ML-HSE06 predicts that Ga2TeSe2 (space group I41md) has an ε_inf of 6.26. ML-r²SCAN+rVV10 predicts that C30H36Br2N2O4 (space group P-1) has an estimated band gap E_g of 3.40 eV. ML-r²SCAN+rVV10 with HSE06 band edges predicts that F-43m AlAs(110) on R-3m Bi2Te2Se(0001) has a barrier height for holes going from the film to the substrate of -0.06 eV. ML-r2SCAN gives the (116) surface of GaAl4N5 (space group I-4m2) a specific surface energy of 2.63 J m⁻². ML-r²SCAN+rVV10 predicts that Zr2ScV2AgB12(001) surface (space group P4/mmm) has a specific surface energy of 1.70 J m⁻². ML-r2SCAN gives Ti2Cr4Si3Sn3Pt6 (space group P3m1) an estimated band gap E_g of 0.00 eV. ML-r2SCAN predicts that the Co_Ca–Ca_Co double antisite in CaCoGe (space group P4/nmm) (charge: 0) has an E_f (close antisite pair) of 3.76 eV. ML-HSE06+SOC gives GaSb/InxAl1−xAs (x = 0.0625), pseudomorphic on GaSb(001) (remark: this method failed a lab check) a barrier height for electrons going from the first layer to the second layer of -0.13 eV. ML-r²SCAN+rVV10 with HSE06 band edges gives RbLuS2(0001) (R-3m) with a MoS2(0001) (R3m) overlayer a barrier height for holes going from the film to the substrate of -0.72 eV. ML-r2SCAN predicts that Y9Sc8Zn4CoRu24 (space group Cmc21) has a G of 50 GPa. ML-r2SCAN gives Hf2Si (space group I4/mmm) a G of 70 GPa. ML-r²SCAN+rVV10 with HSE06 band edges predicts that a film of Ni2Si(001) (Pnma) on TiO2(110) (P42/mnm) (remark: this method failed a lab check) has an n-SBH of 0.41 eV.